Estimated by a model fitted to DFT

- polar orthorhombic HfO2, F on O's site next to Lu on Hf's site: surrogate HSE06 neutral binding energy 5.49 eV
- theta-Al2O3, Be-on-Al substitution adjacent to N substituting for O: ML-HSE06 (remark: shallow levels aren't counted) thermodynamic charge transition level (-1/-2) from the valence band 3.7 eV
- wurtzite GaN, substitutional Sr on the Ga sublattice paired with interstitial F: surrogate HSE06 charge-conserving binding energy for Sr_Ga(-1) + F_i(0) → Sr_Ga–F_i(-1) 0.98 eV
- Hf0.5Zr0.5O2 in hafnia's polar orthorhombic form, with Hf and Zr in alternate (001) planes, boron replacing a hafnium atom next to an extra, interstitial hydrogen atom: estimated HSE06 charge-neutral pair binding energy 5.42 eV